Estimates, from a fitted model

For each compound: ML-estimated shear sound velocity [mm/μs]; ML-estimated Knoop hardness [GPa]; ML-estimated enthalpy of formation [eV atom⁻¹]; ML-estimated atomic volume [Å³/atom]
Sc3Ge: 3.40, 4.13, -0.67, 21
Rb7Ti2Br15: 1.28, 0.74, -1.8, 36
BaSrZnSb2: 2.02, 2.39, -0.9, 33
Pt0.92Mn0.08: 1.90, 1.47, -0.09, 15.0
Ba5Zr4S13: 2.81, 2.88, -2.1, 26
Ti3Pt0.9Au0.1: 2.71, 7.2, -0.64, 16.0
Eu2Ge4O11: 3.01, 9.0, -2.5, 12.6
Cs2LiInP2 (Ibam): 1.93, 2.53, -0.63, 29
BO2: 2.95, 5.2, -2.0, 12.3
GdAg2SbTe4: 1.56, 0.97, -0.58, 29
VMnP: 3.98, 8.8, -0.75, 12.3
BaH4SO6: 2.02, 1.13, -1.8, 11.4
Fe4Sb10.18Ce1.82: 2.56, 4.24, -0.37, 22
TiC0.9409O0.0291: 6.3, 30.9, -1.0, 10.5
Mo5Si0.4B2.6: 4.17, 21.7, -0.39, 12.0
As0.85P0.15F5: 1.40, 1.26, -2.3, 14.4
GaAs0.14P0.86: 3.49, 8.6, -0.50, 21
ZrGaMo: 3.10, 8.1, -0.44, 17.5
K8Be11.54La6.46Sb28: 2.08, 2.72, -0.54, 28
Sr2MgSb2: 2.20, 2.90, -1.0, 33
Ga0.0435Ge0.8265Mn0.05Sb0.08Te: 1.82, 1.46, -0.21, 28
LiBiSe2: 1.80, 0.98, -0.73, 24
Al60Co4: 3.96, 3.36, -0.13, 16.4
Hf3SiC2: 3.47, 6.3, -1.0, 14.3